Surrogate-model predictions

We ran surrogate r2SCAN+rVV10 on Y2MoO6(110) covered by LaRu2(111) (remark: this method failed a lab check: work of separation) and found that its work per unit area to separate the interface into two free surfaces is 1.9 J/m^2.
When SrHg(110) covered by AuZn(110) is calculated with surrogate r2SCAN+rVV10, the work per unit area to separate the interface into two free surfaces is 1.9 J/m^2.
We ran surrogate r2SCAN+rVV10 on Pnma GdScO3(100) on Fm-3m Na2O(110) and found that its work per unit area to separate the interface into two free surfaces is 1.5 J/m^2.
When Cs(110) covered by NbPd3(112) is calculated with surrogate r2SCAN+rVV10, the work per unit area to separate the interface into two free surfaces is 1.2 J/m^2.
We ran surrogate r2SCAN+rVV10 on SrTiO3(100) covered by Te2O5(001) and found that its work per unit area to separate the interface into two free surfaces is 0.6 J/m^2.
We ran surrogate r2SCAN+rVV10 on Cd(0001) covered by Hf5Si3(10-10) and found that its work per unit area to separate the interface into two free surfaces is 2.6 J/m^2.
We ran surrogate r2SCAN+rVV10 on ZrB12(110) covered by ScAl3(110) and found that its work per unit area to separate the interface into two free surfaces is 3.7 J/m^2.
When trigonal SiO2(10-11) covered by LaPb3(110) is calculated with surrogate r2SCAN+rVV10 (remark: this method failed a lab check: work of separation), the work per unit area to separate the interface into two free surfaces is 2.2 J/m^2.
When BeTe(100) covered by Hf3AlN(001) is calculated with surrogate r2SCAN+rVV10 (remark: this method failed a lab check: work of separation), the work per unit area to separate the interface into two free surfaces is 1.9 J/m^2.
We ran surrogate r2SCAN+rVV10 on Ti2GaN(0001) covered by tetragonal MoO2(001) and found that its work per unit area to separate the interface into two free surfaces is 4.4 J/m^2.
When Rh(111) on top of YB-ended YB2(11−21) is calculated with surrogate r2SCAN+rVV10 (remark: this method has passed no lab check, and failed one on pairs that react), the reversible work per unit area to separate the interface into two free surfaces is 4.8 J/m^2.
When Ca3SnO(110) covered by 4H SiC(11-20) is calculated with surrogate r2SCAN+rVV10, the work per unit area to separate the interface into two free surfaces is 1.5 J/m^2.
When P4/mmm Sr2Nb5O9(001) on Pnnm CaCl2(100) is calculated with surrogate r2SCAN+rVV10 (remark: this method failed a lab check: work of separation), the work per unit area to separate the interface into two free surfaces is 0.6 J/m^2.
When BAs(100) covered by Ca3BiN(100) is calculated with surrogate r2SCAN+rVV10, the work per unit area to separate the interface into two free surfaces is 2.1 J/m^2.
When PrOBr(001) covered by Ag(110) is calculated with surrogate r2SCAN+rVV10 (remark: this method failed a lab check: work of separation), the work per unit area to separate the interface into two free surfaces is 0.4 J/m^2.
We ran surrogate r2SCAN+rVV10 on In(101) on top of C49-structured TiSi2(111) (remark: this method has passed no lab check, and failed one on pairs that react) and found that its reversible work per unit area to separate the interface into two free surfaces is 1.3 J/m^2.